Estimates, from a fitted model

# ML-estimated ionization energy [eV]
As$_{4}$SiSr$_{4}$ (P-43n): 3.68
Zn$_{0.94}$Sn$_{1.06}$N$_{2}$: 5.95
Cl$_{2}$H$_{9}$NO$_{3}$Sn: 6.97
ZrS$_{1.9}$Se$_{0.1}$: 6.90
Ag$_{2}$Br$_{2}$I$_{2}$Se: 6.32
CuCSO0.08N0.92: 5.62
Cd$_{0.25}$Hg$_{0.75}$Se: 6.06
CdIn$_{2}$Se$_{6}$Te$_{4}$Ti$_{3}$: 5.54
Li$_{0.67}$Zn$_{0.33}$Ge$_{1.5}$Al$_{0.5}$N$_{3}$: 6.37
K3Sb2I9: 5.93
Zn$_{1.7}$In$_{0.3}$N$_{2}$: 5.39
CuHg$_{3}$I$_{8}$: 6.37
P$_{0.7}$As$_{0.3}$AuS$_{4}$: 6.46
K$_{11}$Mg$_{2}$Sb$_{5}$ (P-1): 2.63
Cl$_{2}$Se: 7.27
Ba5STe4: 4.79